# Neural-network predictions for real and hypothetical materials

We ran ML-r²SCAN+rVV10 on a-(HfO2)0.609(Al2O3)0.242(SiO2)0.149 (remark: a learned potential made the glass) and found that its modulus of elasticity is 141 GPa.

We ran ML-r²SCAN+rVV10 on amorphous Zn58B26Sn16 oxide (remark: a learned potential made the glass) and found that its modulus of elasticity is 92 GPa.

When a-(SiO2)0.788(P2O5)0.158(Al2O3)0.055 is calculated with ML-r²SCAN+rVV10 (remark: a learned potential made the glass), the modulus of elasticity is 62 GPa.

When a-Si0.7Sr0.3O0.868N0.555 is calculated with ML-r²SCAN+rVV10 (remark: a learned potential made the glass), the modulus of elasticity is 96 GPa.

We ran ML-r²SCAN+rVV10 on Na62C38 amorphous alloy (density 1.830 g/cm³) (remark: a learned potential made the glass) and found that its modulus of elasticity is 26.1 GPa.

We ran ML-r²SCAN+rVV10 on amorphous Ge62As7Se20Te11 (remark: a learned potential made the glass) and found that its modulus of elasticity is 44.9 GPa.

We ran ML-r²SCAN+rVV10 on a-(Al2O3)0.481(SiO2)0.296(HfO2)0.222 (remark: a learned potential made the glass) and found that its modulus of elasticity is 134 GPa.

We ran ML-r²SCAN+rVV10 on a-Fe90H10 (at.%, density 2.482 g/cm³) (remark: a learned potential made the glass) and found that its modulus of elasticity is 194 GPa.

We ran ML-DFT-r2SCAN on a-W28Ta18Zr7Si47 (remark: a learned potential made the glass; the modulus is about 15% above a fully relaxed glass's) and found that its modulus of elasticity is 201 GPa.

We ran ML-r²SCAN+rVV10 on a-Ge7Sb18Te11Se64 (remark: a learned potential made the glass) and found that its modulus of elasticity is 17.3 GPa.

When Mg68Al20Hf12 amorphous alloy is calculated with ML-DFT-r2SCAN (remark: a learned potential made the glass; the modulus is about 15% above a fully relaxed glass's), the modulus of elasticity is 55 GPa.

When amorphous Nb85Si10Ge5 oxide is calculated with ML-r²SCAN+rVV10 (remark: a learned potential made the glass), the modulus of elasticity is 62 GPa.

We ran ML-r²SCAN+rVV10 on amorphous Cu75P18Pb7 oxide (remark: a learned potential made the glass) and found that its modulus of elasticity is 61 GPa.

We ran ML-r²SCAN+rVV10 on a-Si0.38Zr0.37Y0.25O0.938N0.625 (remark: a learned potential made the glass) and found that its modulus of elasticity is 129 GPa.

We ran ML-r²SCAN+rVV10 on a-(Al2O3)0.22(ZrO2)0.354(HfO2)0.244(SiO2)0.183 (remark: a learned potential made the glass) and found that its modulus of elasticity is 130 GPa.

When a-C42N58 (density 1.825 g/cm³) is calculated with ML-r²SCAN+rVV10 (remark: a learned potential made the glass), the modulus of elasticity is 71 GPa.

We ran ML-r²SCAN+rVV10 on amorphous Si74Cu16Ca10 oxide (remark: a learned potential made the glass) and found that its modulus of elasticity is 64 GPa.

We ran ML-r²SCAN+rVV10 on a-(ZnO)0.715(Ga2O3)0.117(SnO2)0.168 (remark: a learned potential made the glass) and found that its modulus of elasticity is 104 GPa.

We ran ML-r²SCAN+rVV10 on amorphous Si56Mo23Y21 oxynitride with 20% N (remark: a learned potential made the glass) and found that its modulus of elasticity is 98 GPa.

We ran ML-DFT-r2SCAN on amorphous Zr53Cu41Ba6 (remark: a learned potential made the glass; the modulus is about 15% above a fully relaxed glass's) and found that its modulus of elasticity is 57 GPa.

We ran ML-r²SCAN+rVV10 on Ga93As7 amorphous alloy (remark: a learned potential made the glass) and found that its modulus of elasticity is 65 GPa.

When a-Ge13As17Te70 is calculated with ML-r²SCAN+rVV10 (remark: a learned potential made the glass), the modulus of elasticity is 19.3 GPa.

When a-B50Si32H18 (density 1.793 g/cm³) is calculated with ML-r²SCAN+rVV10 (remark: a learned potential made the glass), the modulus of elasticity is 86 GPa.

When amorphous Al57Li43 oxide is calculated with ML-r²SCAN+rVV10 (remark: a learned potential made the glass), the modulus of elasticity is 110 GPa.

When amorphous As48Ge15Zr16Te21 is calculated with ML-r²SCAN+rVV10 (remark: a learned potential made the glass), the modulus of elasticity is 39.0 GPa.

We ran ML-r²SCAN+rVV10 on a-Si0.85Zr0.15O1.797N0.135 (remark: a learned potential made the glass) and found that its modulus of elasticity is 76 GPa.

We ran ML-r²SCAN+rVV10 on a-(HfO2)0.382(Ta2O5)0.185(SrO)0.344(Nb2O5)0.089 (remark: a learned potential made the glass) and found that its modulus of elasticity is 87 GPa.

We ran ML-r²SCAN+rVV10 on amorphous Si76Ca13B11 oxynitride with 71% N (remark: a learned potential made the glass) and found that its modulus of elasticity is 163 GPa.

When a-(SiO2)0.674(La2O3)0.124(PbO)0.202 is calculated with ML-r²SCAN+rVV10 (remark: a learned potential made the glass), the modulus of elasticity is 59 GPa.

We ran ML-r²SCAN+rVV10 on a-Hf0.67Al0.33O0.842N0.662 (remark: a learned potential made the glass) and found that its modulus of elasticity is 167 GPa.

We ran ML-r²SCAN+rVV10 on a-As12Sb61Se23S4 (remark: a learned potential made the glass) and found that its modulus of elasticity is 28.1 GPa.

When a-(GeO2)0.81(BaO)0.19 is calculated with ML-r²SCAN+rVV10 (remark: a learned potential made the glass), the modulus of elasticity is 52.3 GPa.